Machine-learning estimates for real and hypothetical materials (not first-principles results).

With ML-r2SCAN+rVV10, we obtain for Sr4Al2SiSe9 (space group P-3m1) a predicted volume deformation potential of the minimum direct band gap of 0.47 eV.
With ML-r2SCAN + spin-orbit coupling, we obtain for Sr4CaS5 (space group I4/mmm) a conduction band spin-splitting energy of 0.0 meV.